Neural-network predictions for real and hypothetical materials:

With ML-DFT-r2SCAN, we obtain for ScCo6Ga6 in No. 71 an abs. cross section per particle volume (small sphere in water, 400–700 nm) of 15.4 μm²/μm³.